Estimates, from a fitted model

# ML-estimated band gap [eV]; ML-estimated Debye temperature Θ_D [K]; ML-estimated ΔH_f [eV atom⁻¹]; ML-estimated bulk modulus B [GPa]
La3Sb2Te4P3O11: 2.33 247 -2.28 43.7
K0.4Na1.6Nd2Hf3O10: 5.21 449 -3.49 141
Zn2.01Cd0.99As2: 0.55 230 -0.22 62
Cr0.25Pt0.75CCl2O: 2.30 154 -0.78 13.0
AgAl0.95In0.05Te2: 2.16 184 -0.43 43.6
Cd5Ge2P6: 1.11 277 -0.18 69
Y0.99Er0.01FeO3: 2.09 538 -2.87 183
Bi2Li4Se9SnTl4: 0.99 162 -0.66 28.6
Rb5B2V3O13: 3.29 281 -2.47 31.2
Cs3Mn2RbPS6: 2.64 173 -1.24 19.9
Ag0.94Cu0.06GaS2: 2.62 259 -0.64 67
Cu3NSn2O6: 1.81 335 -1.08 120
KTa0.92Nb0.08O3: 3.44 493 -2.93 179
Zn3Bi2PtO8: 1.94 315 -1.35 112
monoclinic Ag2ZnTi3S8 (P21/c): 0.67 288 -1.10 78
Tl(GeSe2)2: 1.61 155 -0.37 21.3
Cs2SnI4.73Cl1.27: 1.56 102 -1.20 10.1
Cd0.99Fe0.01S: 2.50 216 -0.77 61
Cs0.9Rb0.1Pt2Te3: 0.90 131 -0.58 25.1
orthorhombic HoFe0.21Cr0.79O3 (Pnma): 2.35 508 -3.12 196
Ge0.18Pb0.82Se: 0.28 169 -0.45 47.5
AlBCdGeN4: 3.60 638 -0.70 200
CuIn0.03O0.97: 1.43 348 -0.79 125
Co0.6Ni0.4Cr2Se4: 0.51 272 -0.63 69
Ba2Sr7Pr6Te18: 1.55 179 -1.78 35.4
RbDy1.52Gd0.48Ag3Te5: 1.15 165 -0.98 35.6
Ge0.5TePb0.5: 0.49 150 -0.28 31.2
orthorhombic Lu2Te3 (Fddd): 1.27 184 -1.48 38.5
K2CdBi(SH)S3: 2.14 187 -0.81 21.9
PrAsSe: 0.91 278 -1.64 79
Na3N0.92O0.08: 1.30 277 -0.02 21.8
La0.9Y0.1H3: 2.02 400 -0.61 68